Estimates, from a fitted model

For each compound: ML-estimated energy gap [electronvolts]; ML-estimated maximum zone-centre phonon frequency [cm⁻¹]
Sc2(H4TiO6)(H6TiO6)·2H2O: 4.40 3038
Sr0.1Pb0.9O: 2.39 492
La2Ga0.33Sb0.95Bi0.05S5: 1.83 373
LaIn2IO4: 2.80 622
Li18Ga3AsSe16: 2.36 411
Tl2AlGaTe4: 1.13 324
Y0.2Ho0.8O8Fe4: 1.84 728
Gd1.97Eu0.03O2Se (P-3m1): 3.63 433
Sr1.84Ca0.16P: 0.73 242
Ba4In2STe2Se4: 1.96 297
InP0.97As0.03: 1.33 324
CsNb3P2Se2O17: 3.48 1139
Ni0.94Zn0.06O: 3.87 488
Pb0.94N0.06Te: 0.31 56.4
CeFeS3 (Pnma): 0.67 363
La4GaSbS9: 2.27 390
Ho2CdSiAg8S10: 1.92 486
In0.15B0.85N: 4.07 1445
Sn0.99Cu0.01Br2: 3.09 174
Cs6Tb2Ge3Br9Cl9: 3.19 276
CuHg0.5Cd0.5InTe3: 0.79 185
Ba3SbRh2O9: 0.72 701
Sm3Y3Tl2S3O21: 3.94 1102
Cu2HgSnS3Se: 0.85 343